A fitted model's guesses for possibly hypothetical materials:

Al₃₂As₈Se₃₆Te₂₄ glass by ML-DFT (r2SCAN) (remark: a learned potential made the glass) → static dielectric constant 12
50Al₂O₃–25.4La₂O₃–24.6HfO₂ glass (mol%) by ML-DFT (r2SCAN) (remark: a learned potential made the glass) → static dielectric constant 15
amorphous Si45Hf32Ni23 oxynitride with 5% N by ML-DFT (r2SCAN) (remark: a learned potential made the glass) → static dielectric constant 9
81HfO₂–13.7Nb₂O₅–3La₂O₃–2.4Al₂O₃ glass (mol%) by ML-DFT (r2SCAN) (remark: a learned potential made the glass) → static dielectric constant 20
60.9ZnO–14.9Al₂O₃–24.1HfO₂ glass (mol%) by ML-DFT (r2SCAN) (remark: a learned potential made the glass) → static dielectric constant 13
amorphous Sn53Ge28In19 oxide by ML-DFT (r2SCAN) (remark: a learned potential made the glass) → static dielectric constant 13
amorphous Si74Ca18Zn8 oxide by ML-DFT (r2SCAN) (remark: a learned potential made the glass) → static dielectric constant 5.9
Si₀.₄₇Ge₀.₃₇Ba₀.₁₆O₀.₈₀₈N₀.₆₈₈ glass by ML-DFT (r2SCAN) (remark: a learned potential made the glass) → static dielectric constant 9
56SiO₂–44HfO₂ glass (mol%) by ML-DFT (r2SCAN) (remark: a learned potential made the glass) → static dielectric constant 8
68ZrO₂–28.9SiO₂–3.1La₂O₃ glass (mol%) by ML-DFT (r2SCAN) (remark: a learned potential made the glass) → static dielectric constant 17
69.3WO₃–30.7Al₂O₃ glass (mol%) by ML-DFT (r2SCAN) (remark: a learned potential made the glass) → static dielectric constant 8
Hf₀.₇₅Sr₀.₂₅O₀.₇N₀.₇ glass by ML-DFT (r2SCAN) (remark: a learned potential made the glass) → static dielectric constant 20
Si₀.₆₆La₀.₁₈Ca₀.₁₆O₁.₆₂₂N₀.₀₈₅ glass by ML-DFT (r2SCAN) (remark: a learned potential made the glass) → static dielectric constant 9
Ge₂₉Ti₆Te₄₅Ga₂₀ glass by ML-DFT (r2SCAN) (remark: a learned potential made the glass) → static dielectric constant 21
63.5SnO₂–30.7ZnO–5.8In₂O₃ glass (mol%) by ML-DFT (r2SCAN) (remark: a learned potential made the glass) → static dielectric constant 15
80.2Ta₂O₅–19.8GeO₂ glass (mol%) by ML-DFT (r2SCAN) (remark: a learned potential made the glass) → static dielectric constant 17